Estimates, from a fitted model

For each compound: ML-estimated band gap [electronvolts]; ML-estimated bulk modulus B [GPa]; ML-estimated mean atomic volume [Å³]; ML-estimated ion-clamped dielectric constant; ML-estimated Debye temperature Θ_D [K]
Sr$_{3}$TbB$_{3}$O$_{9}$ = 6.03 81 13.00 3.03 425
SrCdSnS$_{4}$ = 2.63 37.7 25.8 5.1 232
Cs$_{2}$Sn$_{3}$ZnTe$_{8}$ = 1.16 15.4 38.9 7.1 129
Mg3H2Se2O10 = 5.43 60 11.44 2.63 468
Sr$_{3}$Bi$_{2}$Se$_{2}$S$_{4}$ = 1.07 48.7 27.5 9.0 229
Ba3Ga2(PO4)4 = 5.59 63 13.76 2.81 384
orthorhombic Te$_{2}$As (#58) = 0.50 30.9 29.2 27.2 169
Cs2NaSc0.99Fe0.01Cl6 = 4.74 22.4 29.0 2.81 216
K$_{5}$Hg$_{2}$I$_{4}$Br$_{5}$ = 3.14 11.8 38.2 3.24 104
monoclinic Ce$_{3}$Si$_{2}$Se$_{8}$Cl (#15) = 2.09 50 26.0 5.9 222
Ba$_{3}$Sb$_{2}$ = 0.81 29.4 42.0 10.0 158
Cs$_{2}$HgGe$_{3}$S$_{8}$ = 2.92 20.4 28.0 4.53 177
Al0.85Sc0.15AgS2 = 3.02 67 21.1 5.2 261
Tl$_{0.14}$TePb$_{0.86}$ = 0.27 38.8 33.4 28.4 158
BaNiSeO = 0.77 50 20.4 6.5 234
rhombohedral ZnPSe$_{2.4}$Te$_{0.6}$ (#148) = 2.06 34.2 24.7 8.5 189
Tl$_{4}$BaI$_{6}$ = 2.79 16.3 39.4 5.7 104
Sr$_{2}$HoTaS$_{6}$ = 1.68 68 23.1 7.0 277
Al$_{0.09}$In$_{0.53}$Ga$_{0.37}$Fe$_{0.01}$As = 0.91 67 25.3 11.4 275
MnSbBS4 = 1.97 30.8 20.7 7.5 242
cubic CsCl$_{0.02}$Br$_{0.98}$ (#225) = 7.16 15.3 41.1 2.68 139
cubic Tl$_{3}$Te$_{2}$K$_{3}$O$_{12}$ (#230) = 2.62 84 15.54 3.62 281
Gd0.9La0.1MnO3 = 1.25 167 11.80 5.6 441
Ba$_{0.95}$Sr$_{0.05}$Te = 3.24 32.9 41.9 5.4 171
Li3Al3SiSe8 = 3.53 33.1 23.1 4.85 254
Al$_{0.37}$In$_{0.63}$CuO$_{2}$ = 2.39 167 12.28 4.61 422
CdBe$_{2}$Se$_{3}$ = 3.39 75 20.1 5.8 302
Sb0.866As0.134In0.21Ga0.79 = 0.54 57 28.7 14.4 256
CrInMgSe4 = 1.37 57 24.0 7.2 225
Hg2.4Cd0.6Bi2S2Cl8 = 3.14 25.2 26.4 4.80 144
SrCaGaSi$_{0.6}$Ge$_{0.4}$N = 0.70 64 21.3 11.2 357
CBrF0.25P0.75 = 3.04 8.3 23.8 3.70 143